| Compound | Symmetry | Case | Theory | Remark | Result |
|---|---|---|---|---|---|
| Ac1 K1 Mo1 O5 | No. 129 | - | ML-r2SCAN meta-GGA | - | shear modulus 23.5 GPa |
| Cs1 K1 Si1 Te3 | No. 12 | - | ML-G0W0 with spin-orbit coupling | - | estimated band gap 2.58 eV |
| Sc3 Si1 | No. 62 | (101) facet | ML-GGA-PBEsol | - | workfunction 3.33 eV |
| amorphous Ta₂O₅–TiO₂–SiO₂ (35.1 mol% Ta₂O₅, 35.1 mol% TiO₂, 29.7 mol% SiO₂) | - | - | ML-HSE06 hybrid DFT | a learned potential made the glass | estimated band gap including tail states 4.45 eV |
| Ce1 Ir1 Sb1 | No. 62 | - | ML-r2SCAN meta-GGA | - | ρ(300 K) 139 μΩ-cm |
| β-Al0.5In0.25Ga1.25O3/β-Al1.25In0.25Ga0.5O3 on β-Al1.25Ga0.75O3(010) | - | - | an ML model of a dielectric-dependent hybrid + spin-orbit coupling | this method failed a lab check | ΔE_c (second layer relative to the first layer) 0.56 eV |
| C₁₂H₁₁ISb₂Pt | No. 9 | - | ML-r2SCAN+rVV10 | - | electron effective mass 2.25 m_0 |
| P3̄m1 Ta₂C (0001)/Pbca ZnSb (001) interface | - | - | ML-r2SCAN+rVV10 | this method failed a lab check | work of separation 2.84 J/m2 |
| BaU2O6 | Pnma | - | ML-r2SCAN+U | - | hole eff. mass 36 m_0 |
| Re (0001)/Re-terminated rhenium diboride-structured ReB₂ (0001) | - | - | ML-r2SCAN+rVV10 | this method failed a lab check | work of separation 5.80 J/m2 |
| amorphous GeO₂–SiO₂–K₂O (45.1 mol% GeO₂, 39.3 mol% SiO₂, 15.6 mol% K₂O) | - | - | ML-r2SCAN+rVV10 | a learned potential made the glass | Young's modulus (Y) 41.1 GPa |
| Bi2 Br14 H32 I4 Se2 | No. 2 | - | ML-r2SCAN+rVV10 | - | electron effective mass 1.21 m_0 |
| Ir1 La2 Ti2 | No. 12 | - | ML-r2SCAN meta-GGA | - | formation enthalpy -0.35 eV atom⁻¹ |
| Ba1 Cr1 Cu1 Te3 | No. 11 | - | ML-r2SCAN meta-GGA | - | high-frequency dielectric constant ε_∞ 11.1 |
| BeNi2O3(O2) | Cmcm | (010) surface | ML-r2SCAN meta-GGA | - | CO adsorption energy (r2SCAN) -0.75 eV |
| Al2 N3 Sc1 | No. 12 | - | ML-r2SCAN meta-GGA | - | high-frequency dielectric constant ε_∞ 6.58 |
| Al1 N4 Zr6 | No. 63 | - | ML-r2SCAN meta-GGA | - | ρ(300 K) 64 μΩ-cm |
| Bi2 O1 Se2 | No. 129 | substitutional antimony on the selenium site | an ML model of the study of a defect (r2SCAN+rVV10, against HSE06's band edges) | further charges may be stable | formation energy of the defect with the Fermi level at mid-gap, under growth conditions that favour it 1.20 eV |
| amorphous As₂₇Te₂₈S₄₅ (at.%) | - | - | ML-r2SCAN meta-GGA | a learned potential made the glass | dielectric constant κ (static) 15.0 |
| Ba3 Cr3 O13 Sn1 | No. 160 | - | ML-r2SCAN meta-GGA | - | hole eff. mass 10.7 m_0 |
| CrSnMoO6 | P42nm | - | ML-HSE06 hybrid DFT | - | high-frequency dielectric constant ε_∞ 5.59 |
| Fe8 Ni3 O18 Te1 | No. 143 | (112̄0) facet | ML-r2SCAN+U | - | E_surf 1.41 J/m2 |
| Ge3 Nb1 O9 Rb1 | No. 156 | - | ML-r2SCAN meta-GGA | - | B_0 96 GPa |
| amorphous La₂O₃–Nb₂O₅ (89 mol% La₂O₃, 11 mol% Nb₂O₅) | - | - | ML-r2SCAN+rVV10 | a learned potential made the glass | density 6.11 g cm⁻³ |